Q: What does ML-r2SCAN give for TiCrHfSe4 (space group Imma)?
A: The ρ × λ (best axis) is 35 ×10⁻¹⁶ Ω m².

Q: What does ML-r2SCAN give for TaNb6Mo3 (space group P21/m)?
A: The ρ × λ (best axis) is 7 ×10⁻¹⁶ Ω m².

Task: estimate the ML-r2SCAN result for TiPtGe (space group I4mm).
Answer: ρ × λ (best axis) 29 ×10⁻¹⁶ Ω m²

Task: estimate the ML-r2SCAN result for In2FeO8 (space group P4/mmm).
Answer: ρ × λ (best axis) 38 ×10⁻¹⁶ Ω m²

Q: What does ML-r2SCAN give for Sc6Rh2PtFe (space group R3)?
A: The ρ × λ (best axis) is 29 ×10⁻¹⁶ Ω m².

Q: What does ML-r2SCAN give for CoZnB2 (space group C2/c)?
A: The ρ × λ (best axis) is 20 ×10⁻¹⁶ Ω m².

Task: estimate the ML-r2SCAN result for Mg2GaCo2 (space group C2/c).
Answer: ρ × λ (best axis) 25 ×10⁻¹⁶ Ω m²

Q: What does ML-r2SCAN give for Sr2Ta2Cu4Ge2SbP2 (space group I4mm)?
A: The ρ × λ (best axis) is 19 ×10⁻¹⁶ Ω m².

Task: estimate the ML-r2SCAN result for Ba16AlPd5Au12 (space group Cmmm).
Answer: ρ × λ (best axis) 25 ×10⁻¹⁶ Ω m²

Q: What does ML-r2SCAN give for Ag2In5Ga (space group Cmcm)?
A: The ρ × λ (best axis) is 12 ×10⁻¹⁶ Ω m².

Task: estimate the ML-r2SCAN result for Sc6PdHg2 (space group Amm2).
Answer: ρ × λ (best axis) 16 ×10⁻¹⁶ Ω m²

Q: What does ML-r2SCAN give for YHfGa (space group Pmmn)?
A: The ρ × λ (best axis) is 16 ×10⁻¹⁶ Ω m².

Q: What does ML-r2SCAN give for InSi2Ni2Ru3 (space group Cmcm)?
A: The ρ × λ (best axis) is 14 ×10⁻¹⁶ Ω m².

Q: What does ML-r2SCAN give for BaAgZn2 (space group R3m)?
A: The ρ × λ (best axis) is 12 ×10⁻¹⁶ Ω m².

Task: estimate the ML-r2SCAN result for CuNi3Ge2 (space group P-62m).
Answer: ρ × λ (best axis) 9 ×10⁻¹⁶ Ω m²

Task: estimate the ML-r2SCAN result for Ti3VPN3 (space group P4/m).
Answer: ρ × λ (best axis) 16 ×10⁻¹⁶ Ω m²

Q: What does ML-r2SCAN give for NiHf3S6 (space group P-31c)?
A: The ρ × λ (best axis) is 44 ×10⁻¹⁶ Ω m².

Q: What does ML-r2SCAN give for V2Hf3 (space group I4/mmm)?
A: The ρ × λ (best axis) is 14 ×10⁻¹⁶ Ω m².

Task: estimate the ML-r2SCAN result for TaNi6Sn (space group P4/mmm).
Answer: ρ × λ (best axis) 19 ×10⁻¹⁶ Ω m²

Task: estimate the ML-r2SCAN result for Cr14GeBi (space group P21/m).
Answer: ρ × λ (best axis) 27 ×10⁻¹⁶ Ω m²

Task: estimate the ML-r2SCAN result for Y2Pt7 (space group R-3m).
Answer: ρ × λ (best axis) 14 ×10⁻¹⁶ Ω m²

Task: estimate the ML-r2SCAN result for Yb3Mg6Zn8Hg6 (space group P4/mmm).
Answer: ρ × λ (best axis) 13 ×10⁻¹⁶ Ω m²

Q: What does ML-r2SCAN give for Cd6Ge5Bi (space group Cmmm)?
A: The ρ × λ (best axis) is 12 ×10⁻¹⁶ Ω m².

Q: What does ML-r2SCAN give for Sc2MnIr3Ga4 (space group P-4m2)?
A: The ρ × λ (best axis) is 14 ×10⁻¹⁶ Ω m².